Surrogate-model predictions for possibly hypothetical materials (not first-principles results).

1. Ba2SnO4 in I4/mmm, (001) surface, from the bulk band edges: ML-HSE06 hybrid DFT ionization energy 4.68 eV